README: all listed values are machine-learned estimates of what the stated method would give and should not be cited as calculations or measurements. Some random noise has been added.

For the binding energy (energy released when two neutral defects form a neutral pair) of SiGe, ordered as zinc blende (the real alloy is random) containing C at an interstitial site and the Pt_Ge substitutional defect as nearest neighbours, ML-HSE06 yields 1.2 eV.
In the case of a pair of adjacent defects in germanium comprising interstitial Cl and Sr substituting for Ge, the binding energy (separated minus paired, all defects neutral) from ML-HSE06 is 2.1 eV.
In ML-HSE06, the trap binding energy (last interstitial only, all species neutral, positive if trapped) associated with the complex formed when an interstitial Ag atom joins the AlV complex in germanium is about 3.1 eV.
For an extra S atom between lattice sites and one vanadium atom in place of a host Ge atom in adjacent positions in the SiGe lattice, ML-HSE06 gives the neutral binding energy (referenced to the two isolated neutral defects, positive if pairing is favoured) as about 2.33 eV.
For the Co-on-Si substitution adjacent to the Ti_i defect in silicon, we find the ML-HSE06 neutral complex binding energy to be 2.3 eV.
Turning to one N atom in an interstitial position trapped by the dopant-decorated vacancy B4V in Si (remark: all defects neutral), the ML-HSE06 binding energy of the added interstitial amounts to 2.00 eV.
What does ML-HSE06 give for the neutral-pair binding energy of the 1NN complex of an extra F atom between lattice sites with the Mg_Ge substitutional defect in SiGe (F-43m)? about 2.1 eV.
